Estimates, from a fitted model

Table. ML-estimated average atomic volume [Å³/atom].
NbGaPd 15.78
CdPH₅O₆ 9.52
Lu₂O₂CN₂ 13.30
SrGdFe₂O₅ 12.56
O₀.₉₅S₀.₀₅CoSn 14.16
Fm3̄m Be₂Sn 15.26
Ca2MgTeO6 11.65
Rb₇Te₄ 44.4